Surrogate-model predictions

| Formula | Theory | Remark | Ideal work of separation [J m-2] |
|---|---|---|---|
| film of Cu (001) on LiYF$_4$ (112) (scheelite structure) | surrogate r2SCAN+rVV10 | this method failed a lab check: a work of adhesion's change between two substrates | 0.47 |
| cubic YIr$_2$ (110)/cubic SrSe (100) junction | surrogate r2SCAN+rVV10 | this method failed a lab check: work of separation | 1.55 |
| cubic Ir (111)/cubic Mo$_3$Ga (111) junction | surrogate r2SCAN+rVV10 | - | 5.1 |
| cubic K$_2$O (111)/orthorhombic P (010) junction | surrogate r2SCAN+rVV10 | - | 0.35 |